Machine-learning estimates, not calculations

{"formula": "alpha-quartz SiO2", "sg": "P3221", "case": "P on Si's site next to interstitial K", "xc": "ML-estimated HSE06", "remark": "shallow levels aren't counted", "transition level above valence band (+2/0) [eV]": 4.36}